Machine-learning estimates, not calculations

compound; method; remark; work of separation [J/m²]
ruthenium dioxide (100)/Mn3Ga (001) stack; estimated r²SCAN+rVV10; -; 4.06
gold (111)/nickel phosphorus trisulfide (001) stack; estimated r²SCAN+rVV10; this method failed a lab check: work of separation; 0.53
FeAl3Si2 (100)/dysprosium chloride (001) stack; estimated r²SCAN+rVV10; this method failed a lab check: work of separation; 0.42
Fm-3m Pt(100) on Pmn21 Te2SO7(010); estimated r²SCAN+rVV10; this method failed a lab check: work of separation; 0.32
titanium (0001)/PrMg2 (110) stack; estimated r²SCAN+rVV10; -; 2.69
P-4m2 AlInAs2(112) [zincblende (110)] on Pnma SrZnO2(001); estimated r²SCAN+rVV10; -; 1.69
PtCoO2 (11-20)/barium peroxide (110) stack; estimated r²SCAN+rVV10; this method failed a lab check: work of separation; 1.45
molybdenum digermanide (001)/osmium (10-10) stack; estimated r²SCAN+rVV10; -; 4.51